Machine-learning estimates for real and hypothetical materials (not calculations)

Calculations on Cu2HgSiSe2S2 (C2) (at 300 K) with ML-r2SCAN yield a 50% quantile of the κ_L-weighted phonon frequency distribution of 23.2 1/cm.
With ML-r2SCAN, we obtain for La5O2NSe4 (P1, No. 1) (T/K = 300) a 50% quantile of the κ_L-weighted phonon frequency distribution of 38.9 1/cm.
Calculations on KNa2In3O6 (Fmmm, No. 69) (T/K = 300) with ML-r2SCAN yield a 50% quantile of the κ_L-weighted phonon frequency distribution of 58.5 1/cm.
Calculations on Sr2WO5 (C2) (at 300 K) with ML-r2SCAN yield a 50% quantile of the κ_L-weighted phonon frequency distribution of 45.1 1/cm.